Predictions of a model fitted to DFT (not first-principles results)

[ML-r²SCAN+rVV10] (001) LiCuSe surface (space group Pnma), from the bulk band edges: ionization energy = 3.89 eV
[ML-DFT-HSE06] (011̄2) InGaO₃ surface (space group R3̄c), from the bulk band edges: ionization energy = 7.35 eV
[ML-DFT-r2SCAN] (101̄0) Na₃Nb₃O₆(BO₃)₂ surface (space group P6̄2m), from the bulk band edges: ionization energy = 7.63 eV
[ML-DFT-HSE06] (010) MgCdS₂ surface (space group Pmc2₁), from the bulk band edges: ionization energy = 7.12 eV
[ML-DFT-HSE06] (001) RbAuAs surface (space group Pmma), from the bulk band edges: ionization energy = 2.49 eV
[ML-r²SCAN+U] (110) nickel diphosphate surface (space group C2/m), from the bulk band edges: ionization energy = 7.70 eV
[ML-r²SCAN+rVV10] (010) tin(II) sulfide surface (space group Cmcm), from the bulk band edges: ionization energy = 4.45 eV
[ML-DFT-r2SCAN] (211̄) KBe₅Al₂Fe₂B₁₁O₂₈ surface (space group P2), from the bulk band edges: ionization energy = 7.37 eV
[ML-DFT-r2SCAN] RbNbV2O8 (space group Pnma), (211) surface, from the bulk band edges: ionization energy = 8.30 eV
[ML-DFT-HSE06] Ca2V4InO12 (space group P63/mmc), (10-11) surface, from the bulk band edges: ionization energy = 6.19 eV
[ML-DFT-r2SCAN] NaVB2O6 (space group Cmc21), (010) surface, from the bulk band edges: ionization energy = 7.31 eV
[ML-DFT-HSE06] MgSO3 (space group P-4), (310) surface, from the bulk band edges: ionization energy = 7.90 eV
[ML-DFT-r2SCAN] (010) BaCa₂Sn₃O₉ surface (space group P1̄), from the bulk band edges: ionization energy = 5.82 eV
[ML-DFT-r2SCAN] (210) SC surface (space group Fm3̄m), from the bulk band edges: ionization energy = 6.34 eV
[ML-DFT-HSE06] Al₂(Bi₃O₇)(OH) (space group Pnma), (101)-oriented surface, from the bulk band edges: ionization energy = 6.19 eV
[ML-DFT-HSE06] AlBiO3 (space group P63cm), (11-20) surface, from the bulk band edges: ionization energy = 6.25 eV